At room temperature, Ba₂CuO₃ has an ML-estimated band gap of 1.20 eV. At room temperature, Y₂GeCl₂ has an ML-estimated band gap of 0.58 eV. At room temperature, BaSr₂Ca₂Au₂O₈ has an ML-estimated band gap of 2.72 eV. At room temperature, GaI2.85Cl0.15O9 has an ML-estimated band gap of 4.65 eV. At room temperature, Gd₂Ge₂Se₂O₅ has an ML-estimated band gap of 1.26 eV.